Machine-learning estimates, not calculations

[surrogate HSE06] polar orthorhombic HfO2, migration of the N interstitial, q=+1: migration barrier = 1.67 eV
[ML-predicted HSE06] GaN (P63mc), F migration by the interstitial mechanism, wurtzite, charge +1: migration barrier = 2.31 eV